Q: What does ML-r2SCAN give for orthorhombic Sr₄InGeN (Cmcm)?
A: The plasma frequency is 2.07 eV.

Q: What does ML-r2SCAN give for ZrZn4IrPt2 (P-3)?
A: The shear modulus is 42.0 GPa.